Learned estimates of DFT results for known or invented materials.

Re2P on Ge(110) | ML-DFT (r2SCAN) | interfacial energy 1.38 J m⁻²